Rough figures, taken from calculations and perturbed at random

At the approximate hybrid DFT (HSE06) level, the (Al_Hf–Ta_Hf) defect complex in ordered Hf₀.₅Zr₀.₅O₂ (space group Pc, no. 7) (ordered alloy) (remark: some electrons of Al_Hf–Ta_Hf(-4) may be the host's own; Al_Hf–Ta_Hf(-4) may not be converged; some electrons of Al_Hf–Ta_Hf(-5) may be the host's own; Al_Hf–Ta_Hf(-5) may not be converged) shows a (-4/-5) defect level above the top of the valence band of 5.55 eV.

According to approximate hybrid DFT (HSE06), the (In_Si–N_Si) defect complex in diamond cubic silicon (remark: at or just beyond a band edge in HSE06) has a (0/-1) defect level above the top of the valence band of 0.82 eV.